# Estimates from a network trained on simulations (not calculations)

Crystal; Symmetry; Method; Remark; Result
CdGa4Sb4S; R3m; ML-r2SCAN; -; bulk modulus K 54 GPa
InₓAl₁₋ₓSb (x = 0.5625)/InAs₁₋ₓSbₓ (x = 0.125), coherently strained to (001)-oriented InAs; -; ML-HSE06 + SOC; this method failed a lab check; CBM of InAs₀.₈₇₅Sb₀.₁₂₅ relative to In₀.₅₆₂₅Al₀.₄₃₇₅Sb -1.23 eV
a-B-Si-Ti-O-N (cation ratio B:Si:Ti = 41:35:24, N/(N+O) = 0.24); -; ML-r2SCAN with HSE06's shift; "a learned potential made the glass; this method failed a lab check"; predicted optical band gap Eg from the Tauc plot 3.79 eV
monolayer GeS on Cd(0001); -; ML-r2SCAN+rVV10 with HSE06 band edges; this method failed a lab check; electron injection barrier 0.75 eV